Estimates, from a fitted model

For each compound: ML-estimated Young's modulus [GPa]; ML-estimated coefficient of thermal conductivity [W/(m K)]; ML-estimated formation enthalpy [eV/atom]; ML-estimated volume per atom [Å³]; ML-estimated highest Γ-point phonon frequency [meV]
RbDy3Ta2O10, 170, 1.36, -3.45, 14.22, 107
Ta2Ge, 270, 13.6, -0.38, 16.66, 34.2
La0.84Ho2.16TaO7, 210, 1.06, -3.73, 13.63, 105
IrNi2, 300, 64, 0.00, 12.08, 31.5
PdHg0.0282Pb0.9118Br2, 32, 4.57, -0.71, 26.7, 23.4
Ti0.98W0.02C, 470, 42.0, -0.96, 10.58, 71.2
SrAl2H14N2, 47, 2.34, -0.28, 9.66, 303
Co0.92Cr2.08Si, 290, 11.9, -0.29, 11.35, 43.3
WO0.4S1.6, 110, 41.0, -1.02, 17.14, 76.4
SrLuHfAsO7, 140, 1.89, -3.12, 13.92, 115
Al3CrO6, 350, 8.6, -3.19, 9.07, 99.9
Ba2AsN3, 80, 3.14, -0.73, 18.42, 110
V0.2Si2Os0.8, 320, 8.1, -0.37, 13.43, 59.9
Y2Tl5Pt3, 90, 16.8, -0.54, 21.8, 21.8
Ti0.9Ga0.1, 130, 7.4, -0.15, 17.16, 35.3
TiTa4CPt4, 270, 9.7, -0.68, 15.07, 63.7